Machine-learning estimates, not calculations

| Formula | Functional | Remark | Work per unit area to separate the interface into two free surfaces [J/m²] |
|---|---|---|---|
| rock-salt ThP(100) on top of orthorhombic LaAsTe(100) | surrogate r2SCAN+rVV10 | this method failed a lab check: work of separation | 0.94 |
| Fm-3m Rh2P(111) on Im-3m Na(111) | surrogate r2SCAN+rVV10 | - | 1.47 |
| P-62m Pd2Si(11-21) on I4/mmm Pa(110) | surrogate r2SCAN+rVV10 | - | 3.48 |
| cubic TiN(100) on top of cubic ZrMo$_2$(110) | surrogate r2SCAN+rVV10 | - | 3.08 |
| F-43m BP(110) on F-43m YNiBi(110) | surrogate r2SCAN+rVV10 | - | 1.96 |
| cubic RuAl(100) on top of tetragonal CoGa$_3$(100) | surrogate r2SCAN+rVV10 | - | 4.59 |
| cubic ScPt(111) on top of cubic CaO(100) | surrogate r2SCAN+rVV10 | this method failed a lab check: work of separation | 1.12 |
| CsCl-type ThTe(110) on top of monoclinic Cu$_2$SiSe$_3$(010) | surrogate r2SCAN+rVV10 | this method failed a lab check: work of separation | 1.6 |
| tetragonal Ba$_2$ZnN$_2$(001) on top of hexagonal KSnAs(10$\bar{1}$0) | surrogate r2SCAN+rVV10 | - | 1.02 |
| orthorhombic PbBr$_2$(100) on top of cubic LaP(100) | surrogate r2SCAN+rVV10 | - | 0.8 |
| Fm-3m NdSe(100) on Cmcm ZrSi2(001) | surrogate r2SCAN+rVV10 | - | 1.54 |
| orthorhombic W$_2$C(010) on top of PuBr3-type DyCl$_3$(010) | surrogate r2SCAN+rVV10 | this method failed a lab check: work of separation | 0.99 |
| hexagonal LaGa$_2$(0001) on top of hexagonal AlB$_2$(0001) | surrogate r2SCAN+rVV10 | - | 3.09 |
| Fm-3m Ni(100) on I4/mmm TiAl3(001) | surrogate r2SCAN+rVV10 | - | 4.89 |
| orthorhombic BaH$_2$(001) on top of tetragonal CdAs$_2$(100) | surrogate r2SCAN+rVV10 | - | 0.9 |
| I4/m Ti4O5(100) on Fm-3m Ag(100) | surrogate r2SCAN+rVV10 | - | 1.55 |
| fluorite-type PtIn$_2$(111) on top of hexagonal Na$_3$As(0001) | surrogate r2SCAN+rVV10 | this method failed a lab check: work of separation | 0.83 |
| fluorite-type PtIn$_2$(110) on top of B2 TiTc(100) | surrogate r2SCAN+rVV10 | - | 2.92 |
| hexagonal Hf$_2$S(10$\bar{1}$0) on top of cubic SrF$_2$(110) | surrogate r2SCAN+rVV10 | this method failed a lab check: work of separation | 0.64 |
| hexagonal Cr$_2$AlC(0001) on top of body-centered tetragonal In(110) | surrogate r2SCAN+rVV10 | - | 3.02 |
| half-Heusler TmNiSb(100) on top of cubic KCl(100) | surrogate r2SCAN+rVV10 | - | 0.73 |
| hexagonal Sm(0001) on top of bcc Nb(111) | surrogate r2SCAN+rVV10 | - | 3.04 |
| cubic Fe(110) on top of hexagonal Ni$_3$N(10$\bar{1}$1) | surrogate r2SCAN+rVV10 | - | 4.15 |
| R-3c Cr2O3(01-12) on Pna21 ZnSiN2(010) | surrogate r2SCAN+rVV10 | - | 3.36 |
| rhombohedral LaCuO$_3$(10$\bar{1}$4) on top of fcc Au(111) | surrogate r2SCAN+rVV10 | - | 1.28 |
| α-Pt$_2$Si(112) on top of cubic YbHg(100) | surrogate r2SCAN+rVV10 | - | 3.38 |
| P42/mnm RuO2(110) on Pnma SrH2(001) | surrogate r2SCAN+rVV10 | this method failed a lab check: work of separation | 2.02 |
| cubic HfRu(100) on top of hexagonal PbI$_2$(0001) [4H polytype] | surrogate r2SCAN+rVV10 | this method failed a lab check: work of separation | 1.22 |
| P21/c Ca3WO6(010) on P42/mnm Bi2MgO6(110) | surrogate r2SCAN+rVV10 | - | 1.67 |
| tetragonal CrO$_2$(101) on top of hexagonal ZrB$_2$(11$\bar{2}$0) | surrogate r2SCAN+rVV10 | - | 3.23 |
| rhombohedral Ni$_3$Se$_2$(10$\bar{1}$1) on top of cubic HfN(100) | surrogate r2SCAN+rVV10 | - | 1.91 |
| Pm-3m TmTl(111) on R-3m Bi2GeTe4(0001) | surrogate r2SCAN+rVV10 | this method failed a lab check: work of separation | 1.82 |